Formula	Symmetry	Functional	Reflectance (λ = 633 nm) [%]
Y4Ga3Sn	No. 44	ML-r2SCAN	44.9